Output of a DFT surrogate for possibly hypothetical materials

When a stack with a mixed oxide of samarium (75%) and cerium (25%) between amorphous SiO₂ and amorphous HfO₂ is calculated with ML-r2SCAN meta-GGA (remark: a learned potential made the glass; this method failed a lab check; the HfO2 is largely crystalline), the ΔVt is -0.492 V.

We ran ML-r2SCAN meta-GGA on Pt₃Ni₂Sr (Cmcm, orthorhombic) and found that its intraband plasma frequency is 3.26 eV.

We ran ML-r2SCAN+rVV10 on C4H4IN2NaO3 (C2/c) (remark: without LO-TO splitting) and found that its ω_max(Γ) is 3463 cm⁻¹.

When PdK₂FrF₅(100) surface (P4/mbm, tetragonal) (from the bulk band edges) is calculated with ML-HSE06 hybrid DFT, the ionization potential is 6.49 eV.

When AgCdF₄ (I4₁md, tetragonal) is calculated with ML-r2SCAN+U (remark: without LO-TO splitting), the ω_max(Γ) is 467 cm⁻¹.

When MgCaNF(111) surface (P4/nmm, tetragonal) is calculated with ML-r2SCAN meta-GGA, the ionization potential is 3.17 eV.

We ran ML-r2SCAN meta-GGA on Zn₂Rh₄MnHf (P4/mmm, tetragonal) and found that its E_f is -0.69 eV atom⁻¹.

We ran ML-r2SCAN meta-GGA on amorphous Ga₁₈.₃Si₁₃.₁Bi₆O₆₂.₆ (remark: a learned potential made the glass) and found that its ε(0) is 9.5.

When amorphous Hf₁₅.₂Si₁₄.₅Al₂.₇Zr₁.₄O₆₆.₂ is calculated with ML-r2SCAN meta-GGA (remark: a learned potential made the glass), the ε(0) is 9.9.

We ran ML-r2SCAN+rVV10 with HSE06 band edges on P3121 IrGe4(0001) on R-3m Bi2Se3(0001) (remark: this method failed a lab check) and found that its n-SBH is -0.81 eV.

When Rh (111)/MoB (112) is calculated with ML-r2SCAN+rVV10 (remark: this method failed a lab check), the work of separation is 4.86 J/m^2.

When Y₃Au₂ on a Ge (110) substrate is calculated with ML-r2SCAN with HSE06 band edges (remark: this method failed a lab check), the n-SBH is 0.54 eV.

We ran ML-r2SCAN+U on CrMgCaNaSi₄O₁₂ (C2, monoclinic) (temp. 300 K) and found that its phonon thermal conductivity of the isotopically pure crystal is 6.0 W m-1 K-1.

We ran ML-r2SCAN+rVV10 on MgZnLiAgS₄(213) surface (I-4, tetragonal) and found that its surface energy is 0.58 J/m^2.

We ran ML-HSE06 hybrid DFT on W₁₀Sr₆Ba₉O₄₅ (P-1, triclinic) and found that its estimated bandgap energy is 4.62 eV.

When Sc₃Te₄(10-10) surface (R3m, rhombohedral) is calculated with ML-r2SCAN meta-GGA, the Ead of S using r²SCAN is -2.30 eV.

When Mg3Sc2Mn5P7 (I-4) is calculated with ML-r2SCAN meta-GGA, the estimated bandgap energy is 0.18 eV.

We ran ML-r2SCAN+rVV10 with HSE06 band edges on F-43m YPtSb(110) on Amm2 KNbO3(100), fit 3 and found that its VBM of YPtSb relative to KNbO₃ is 3.66 eV.

We ran an ML model of the study of a defect (r2SCAN, against HSE06's band edges, with one trapped carrier's self-interaction removed) on the point defect Te_As in bismuth orthoarsenate (BiAsO₄) (I4₁/amd, tetragonal) (remark: further charges may be stable) and found that its defect formation energy for a midgap Fermi level, minimized over the allowed atomic chemical potentials is 1.04 eV.

We ran ML-r2SCAN meta-GGA on NbCeHBr₈(100) surface (Pnnm, orthorhombic) and found that its ionization potential is 7.15 eV.

When amorphous Ti₁₃Ge₁₀.₈W₇.₁O₆₉ is calculated with ML-r2SCAN+rVV10 (remark: a learned potential made the glass), the material density is 4.34 g/cm3.

We ran ML-r2SCAN with HSE06 band edges on Re₂P on an AlGaN₂ (0001) substrate (remark: this method failed a lab check) and found that its n-SBH is 1.55 eV.

When Rb4Pa3UO12 (Im-3m) is calculated with ML-r2SCAN meta-GGA, the bulk modulus is 132 GPa.

When Fe₆TiSi₅(010) surface (Immm, orthorhombic) is calculated with ML-DFT (PBEsol), the work function is 4.79 eV.